{"compound": "indium hafnium nitride InHf4N3", "space_group": "#194", "system": "neutral nitrogen vacancy", "method": "ML-r2SCAN", "total magnetic moment difference (cell with one vacancy minus perfect cell) [μB]": 0.000}
{"compound": "Ag1 La1 Se1 Te1", "space_group": "#9", "system": "neutral silver vacancy", "method": "ML-r2SCAN+rVV10", "total magnetic moment difference (cell with one vacancy minus perfect cell) [μB]": 0.003}
{"compound": "As1 Li3 O4", "space_group": "#121", "system": "neutral oxygen vacancy", "method": "ML-r2SCAN+rVV10", "total magnetic moment difference (cell with one vacancy minus perfect cell) [μB]": 0.003}
{"compound": "yttrium palladium rhodium arsenide Y3Pd2RhAs3", "space_group": "#63", "system": "neutral yttrium vacancy", "method": "ML-r2SCAN", "total magnetic moment difference (cell with one vacancy minus perfect cell) [μB]": 0.000}
{"compound": "Co2CuAu3", "space_group": "P6/mmm", "system": "neutral Cu vacancy", "method": "ML-r2SCAN", "total magnetic moment difference (cell with one vacancy minus perfect cell) [μB]": 0.223}
{"compound": "Mn-Pd-Cr compound MnPdCr2", "space_group": "#123", "system": "neutral manganese vacancy", "method": "ML-r2SCAN", "total magnetic moment difference (cell with one vacancy minus perfect cell) [μB]": 3.259}
{"compound": "silver indium telluride AgIn2Te3", "space_group": "#164", "system": "neutral indium vacancy", "method": "ML-r2SCAN+rVV10", "total magnetic moment difference (cell with one vacancy minus perfect cell) [μB]": -0.001}
{"compound": "MgMnCu2O5", "space_group": "P-1", "system": "neutral O vacancy", "method": "ML-r2SCAN+U", "total magnetic moment difference (cell with one vacancy minus perfect cell) [μB]": 1.311}
{"compound": "CsCuMnTe4", "space_group": "I-4", "system": "neutral Cu vacancy", "method": "ML-r2SCAN+rVV10", "total magnetic moment difference (cell with one vacancy minus perfect cell) [μB]": -0.050}
{"compound": "Zr-Au-Zn compound ZrAu2Zn", "space_group": "#225", "system": "neutral zirconium vacancy", "method": "ML-r2SCAN", "total magnetic moment difference (cell with one vacancy minus perfect cell) [μB]": 0.001}
{"compound": "scandium tantalum phosphide ScTaP2", "space_group": "#123", "system": "neutral phosphorus vacancy", "method": "ML-r2SCAN", "total magnetic moment difference (cell with one vacancy minus perfect cell) [μB]": 0.001}
{"compound": "zinc titanium oxide Zn2Ti3O8", "space_group": "#186", "system": "neutral oxygen vacancy", "method": "ML-r2SCAN+U", "total magnetic moment difference (cell with one vacancy minus perfect cell) [μB]": 0.038}
{"compound": "Mg1 O6 Si2 Sn1", "space_group": "#15", "system": "neutral oxygen vacancy", "method": "ML-r2SCAN+U", "total magnetic moment difference (cell with one vacancy minus perfect cell) [μB]": 0.002}
{"compound": "W-Os compound WOs", "space_group": "#51", "system": "neutral tungsten vacancy", "method": "ML-PBEsol", "total magnetic moment difference (cell with one vacancy minus perfect cell) [μB]": 0.000}
{"compound": "magnesium indium aluminum oxide MgInAlO4", "space_group": "#91", "system": "neutral oxygen vacancy", "method": "ML-r2SCAN", "total magnetic moment difference (cell with one vacancy minus perfect cell) [μB]": -0.001}
{"compound": "magnesium vanadium oxide Mg2V4O9", "space_group": "#15", "system": "neutral oxygen vacancy", "method": "ML-r2SCAN", "total magnetic moment difference (cell with one vacancy minus perfect cell) [μB]": 1.998}
{"compound": "Ga1 Si1 Te1", "space_group": "#166", "system": "neutral tellurium vacancy", "method": "ML-r2SCAN", "total magnetic moment difference (cell with one vacancy minus perfect cell) [μB]": -0.005}
{"compound": "zinc beryllium selenide ZnBe3Se4", "space_group": "#225", "system": "neutral selenium vacancy", "method": "ML-r2SCAN", "total magnetic moment difference (cell with one vacancy minus perfect cell) [μB]": 0.000}
{"compound": "strontium scandium iodide Sr8Sc5I", "space_group": "#82", "system": "neutral strontium vacancy", "method": "ML-r2SCAN+rVV10", "total magnetic moment difference (cell with one vacancy minus perfect cell) [μB]": 0.144}
{"compound": "scandium indium lead oxide ScInPbO6", "space_group": "#150", "system": "neutral oxygen vacancy", "method": "ML-r2SCAN", "total magnetic moment difference (cell with one vacancy minus perfect cell) [μB]": -0.005}
{"compound": "Pr3YTi7N11", "space_group": "Cmmm", "system": "neutral N vacancy", "method": "ML-r2SCAN", "remark": "4f moments left out", "total magnetic moment difference (cell with one vacancy minus perfect cell) [μB]": 0.003}
{"compound": "Cs2HgS2", "space_group": "Pbam", "system": "neutral Hg vacancy", "method": "ML-r2SCAN+rVV10", "total magnetic moment difference (cell with one vacancy minus perfect cell) [μB]": 0.101}
{"compound": "Ba4 S1 Sb2", "space_group": "#9", "system": "neutral sulfur vacancy", "method": "ML-r2SCAN+rVV10", "total magnetic moment difference (cell with one vacancy minus perfect cell) [μB]": 0.002}
{"compound": "Ta-Co-Pd compound TaCoPd", "space_group": "#129", "system": "neutral cobalt vacancy", "method": "ML-r2SCAN", "total magnetic moment difference (cell with one vacancy minus perfect cell) [μB]": 1.327}